Approximate values from a learned model (not simulated directly)

[ML-r2SCAN+rVV10 and r2SCAN] sodium calcium phosphide (Na4CaP2) (R-3m, No. 166): total intensity of the IR-active modes = 2320 km/mol
[ML-r2SCAN+rVV10 and r2SCAN] InAuSiSe3 (Cmcm, No. 63): total intensity of the IR-active modes = 1494 km/mol
[ML-r2SCAN meta-GGA] Sc2Ga3Si3N9 (C2): total intensity of the IR-active modes = 20617 km/mol
[ML-r2SCAN meta-GGA] SF8 (R-3, No. 148): total intensity of the IR-active modes = 2492 km/mol